crystal	functional	interface energy [J/m²]
ScPt₃/CdSe (0001̄) Schottky junction	ML-r2SCAN	0.6
Ru₂P/Si (110) Schottky junction, with Ga segregated at the interface	ML-r2SCAN	0.0